{"compound": "IrPt3Cr8", "space_group": "R-3", "method": "ML-r2SCAN meta-GGA", "absorptive part of the interband relative permittivity at 2 eV": 27.2}
{"compound": "Sc₁₂Ti₄Cu₄NiPt₃", "space_group": "Cmmm, #65", "method": "ML-r2SCAN meta-GGA", "absorptive part of the interband relative permittivity at 2 eV": 14.2}
{"compound": "Rh₃PdB₃ (rhodium palladium boride)", "space_group": "R3̄, #148", "method": "ML-r2SCAN meta-GGA", "absorptive part of the interband relative permittivity at 2 eV": 17.0}
{"compound": "CuPd intermetallic", "space_group": "Cmcm, #63", "method": "ML-r2SCAN meta-GGA", "absorptive part of the interband relative permittivity at 2 eV": 17.5}
{"compound": "Nb₆Co₂GeO₁₅", "space_group": "P3̄m1, #164", "method": "ML-r2SCAN meta-GGA", "absorptive part of the interband relative permittivity at 2 eV": 2.20}
{"compound": "Y₂IrSi₃ (yttrium iridium silicide)", "space_group": "Fmmm, #69", "method": "ML-r2SCAN meta-GGA", "absorptive part of the interband relative permittivity at 2 eV": 18.2}
{"compound": "NiMo2Ga", "space_group": "Ama2", "method": "ML-r2SCAN meta-GGA", "absorptive part of the interband relative permittivity at 2 eV": 31.0}
{"compound": "Ca₃RhAl₃Si₂ (calcium rhodium aluminum silicide)", "space_group": "P6̄2m, #189", "method": "ML-r2SCAN meta-GGA", "absorptive part of the interband relative permittivity at 2 eV": 18.6}